Predictions of a model fitted to DFT for known or invented materials (not simulated directly):

We ran ML-hybrid DFT (HSE06) on the (100) face of orthorhombic BaRbS4Ta (space group Pnma) (from the bulk band edges) and found that its ionization energy is 5.5 eV. We ran ML-hybrid DFT (HSE06) on the (10-10) face of hexagonal MgMnO3 (space group P6_3/mmc) (from the bulk band edges) and found that its ionization energy is 7.0 eV.